- Fe impurity in Cu at T = 650 K: ML-r²SCAN Gibbs free energy of grain boundary segregation -0.14 eV
- V impurity in HCP Co at T = 900 K: ML-r²SCAN Gibbs free energy of grain boundary segregation -0.15 eV
- B in Co at 450 K: ML-r²SCAN Gibbs free energy of grain boundary segregation -1.48 eV
- Hg in Cu at 400 K: ML-r²SCAN Gibbs free energy of grain boundary segregation -0.55 eV
- O impurity in Cu at T = 500 K: ML-r²SCAN Gibbs free energy of grain boundary segregation -0.87 eV
- Ta impurity in Al at T = 900 K: ML-r²SCAN Gibbs free energy of grain boundary segregation -0.30 eV
- Bi in Ni at 700 K: ML-r²SCAN Gibbs free energy of grain boundary segregation -1.15 eV
- V impurity in Ni at T = 650 K: ML-r²SCAN Gibbs free energy of grain boundary segregation -0.19 eV